Q: What does ML-r²SCAN give for monoclinic LaCr2RhO6 in P2_1/c?
A: The rigidity modulus is 87 GPa.